Machine-learning estimates, not calculations

{"formula": "trigonal BaMg2Bi2(0001) on rhombohedral ZnPtF6(12-32)", "xc": "ML-estimated r2SCAN+rVV10", "work of separation [J/m²]": 2.57}
{"formula": "P-3m1 NiTe2(0001) on Im-3m Nb(100)", "xc": "ML-estimated r2SCAN+rVV10", "work of separation [J/m²]": 2.83}
{"formula": "hexagonal TiB2(0001) on cubic TbNiSb(100)", "xc": "ML-estimated r2SCAN+rVV10", "remark": "this method failed a lab check: work of separation", "work of separation [J/m²]": 3.29}
{"formula": "cubic HfW2(110) on SiC(110) (F-43m)", "xc": "ML-estimated r2SCAN+rVV10", "remark": "this method failed a lab check: work of separation", "work of separation [J/m²]": 4.76}
{"formula": "cubic LiBr(100) on orthorhombic CaSnO3(100)", "xc": "ML-estimated r2SCAN+rVV10", "work of separation [J/m²]": 0.65}
{"formula": "rhombohedral MoB2(10-11) on cubic TiC(100)", "xc": "ML-estimated r2SCAN+rVV10", "work of separation [J/m²]": 4.17}
{"formula": "tetragonal YSi2(001) on trigonal SrMg2N2(10-11)", "xc": "ML-estimated r2SCAN+rVV10", "remark": "this method failed a lab check: work of separation", "work of separation [J/m²]": 1.16}
{"formula": "tetragonal Ba2Nb5O9(001) on tetragonal Pb2ZrTiO6(110) [perovskite (100)]", "xc": "ML-estimated r2SCAN+rVV10", "remark": "this method failed a lab check: work of separation", "work of separation [J/m²]": 2.84}
{"formula": "W(110) (Im-3m) on orthorhombic Sc2S3(001)", "xc": "ML-estimated r2SCAN+rVV10", "remark": "this method failed a lab check: work of separation", "work of separation [J/m²]": 1.87}
{"formula": "P-3m1 La2O2S(0001) on P-3m1 Ge2Sb2Te5(0001)", "xc": "ML-estimated r2SCAN+rVV10", "work of separation [J/m²]": 0.44}
{"formula": "rhombohedral GeSb2Te4(0001) on orthorhombic Bi2O2S(110)", "xc": "ML-estimated r2SCAN+rVV10", "work of separation [J/m²]": 0.29}
{"formula": "orthorhombic CrB4(100) on orthorhombic Ca2GeO4(010)", "xc": "ML-estimated r2SCAN+rVV10", "remark": "this method failed a lab check: work of separation", "work of separation [J/m²]": 1.94}
{"formula": "hexagonal ZrNi3(10-10) on cubic CsF(100)", "xc": "ML-estimated r2SCAN+rVV10", "remark": "this method failed a lab check: work of separation", "work of separation [J/m²]": 1.18}
{"formula": "tetragonal MnIr(110) on tetragonal TiAl3(101)", "xc": "ML-estimated r2SCAN+rVV10", "work of separation [J/m²]": 4.15}
{"formula": "cubic TmIn3(110) on orthorhombic PtSi(101)", "xc": "ML-estimated r2SCAN+rVV10", "work of separation [J/m²]": 2.41}
{"formula": "Pm-3m HoRh(110) on Pm-3m VRh3(110)", "xc": "ML-estimated r2SCAN+rVV10", "work of separation [J/m²]": 3.97}